Machine-learning estimates for possibly hypothetical materials (not first-principles results).

The (01-12) surface of Y4Ir3VO14 (R-3m) was studied in ML-r2SCAN, where its surface energy equals 1.52 J m⁻².